Compound; Space group; Theory; Bulk modulus [GPa]
Ti3Pt2Ga; P4/mmm; ML-r2SCAN; 172
Zr2LaAl3; P63/mmc; ML-r2SCAN; 89
orthorhombic titanium silver nitride Ti2AgN; #63; ML-r2SCAN; 162
tetragonal LaMgSn intermetallic; #139; ML-r2SCAN; 53
monoclinic Ti8NbMo2 intermetallic; #12; ML-r2SCAN; 133
orthorhombic Ba6Sr2Ir intermetallic; #71; ML-r2SCAN; 10.8
tetragonal YTaAl intermetallic; #129; ML-r2SCAN; 88
rhombohedral Sc3Co4 intermetallic; #148; ML-r2SCAN+rVV10; 115
Zr30CoAs4CBi18; P31m; ML-r2SCAN; 105
monoclinic SrNd2Fe6B6C3; #5; ML-r2SCAN; 143
monoclinic Co3GeIr5Rh; #6; ML-r2SCAN; 276
C18H28LaN14O2Se2; P-1; ML-r2SCAN+rVV10; 14.2